Compound; Space group; Theory; Remark; Result
a-Si0.62Te0.25Al0.13O1.94; -; ML-r²SCAN; a learned potential made the glass; εs 6.38
Ba0.5Pb0.5SnO3/SrSnO3 on SrTiO3(001); -; an ML model of a dielectric-dependent hybrid with spin–orbit coupling; this method failed a lab check; valence band offset (Ba0.5Pb0.5SnO3 relative to SrSnO3) 0.94 eV
In0.1875Ga0.8125As0.3125Sb0.6875–gallium antimonide heterointerface on a (001) InP substrate; -; ML-HSE06 with spin–orbit coupling; this method failed a lab check; valence band offset (In0.1875Ga0.8125As0.3125Sb0.6875 relative to GaSb) -0.19 eV
a-Te0.5Ge0.19Se0.16As0.15; -; ML-r2SCAN+rVV10; a learned potential made the glass; formation energy per atom 0.03 eV/atom
Sc3RuC4 contact to cadmium selenide (000-1); -; ML-r²SCAN; -; γ_int -1.25 J m⁻²
Sr3SN3; R-3; ML-r²SCAN; without LO-TO splitting; top zone-centre optical mode 1174 cm-1
cubic aluminum antimonide (110) covered by rhombohedral antimony triiodide (10-11); -; ML-r2SCAN+rVV10 with HSE06 band edges; -; valence band offset (SbI3 relative to AlSb) -1.25 eV
Y14H3O14F11; R3; ML-r²SCAN; -; shear modulus 60 GPa